Surrogate-model predictions for real and hypothetical materials:

Pd₅NiMn₄ (C2/m, no. 12) by ML-r²SCAN -> Drude plasma frequency 3.2 eV
P6/mmm NdGa2(0001) on P63/mmc MnTe(11-20) by ML-r2SCAN+rVV10 with HSE06 band edges (remark: this method failed a lab check; 4f levels left out) -> electron barrier height 0.4 eV
C (R-3m), dilute Si solute by ML-r2SCAN+rVV10 -> heat of solution ΔH_sol from the pure element 4.3 eV
Rh(001) on CaF2(111) (fluorite structure) by ML-r2SCAN+rVV10 with HSE06 band edges -> electron barrier height 4.2 eV
BeAg₂SiS₄(010) (Pc, no. 7) by an ML model of the study of adsorption in HSE06 (starting from r2SCAN's structures) -> HSE06 ΔE_ads(H) 1.5 eV
strontium metaborate (SrB₂O₄) (R-3, no. 148) by ML-HSE06 -> predicted band gap 6.6 eV
BiInO3/K0.5Ag0.5Nb0.25Sb0.75O3 on NdScO3(001) by an ML model of a dielectric-dependent hybrid with spin–orbit coupling (remark: this method failed a lab check) -> barrier height for holes going from the first layer to the second layer 0.6 eV
Ta20Os7Au3 (Amm2) by ML-r²SCAN -> K_0 257 GPa